Estimates from a network trained on simulations:

Q: What does ML-r2SCAN and r2SCAN+rVV10 give for Ag3 As3 Ba2 Se12 (No. 14)?
A: The static dielectric constant κ is 12.2.